Compound  Space group  Theory  DFT+SOC formation energy [eV/atom]
LaIrSi  R-3m  ML-DFT-r2SCAN  -1.03
Ba$_{2}$Ru$_{3}$Mg$_{2}$  No. 12  ML-DFT-r2SCAN  0.00
Ta$_{7}$Cr$_{7}$MoIr  No. 65  ML-DFT-r2SCAN  -0.05
RbICl$_{2}$  No. 150  ML-r²SCAN+rVV10  -1.27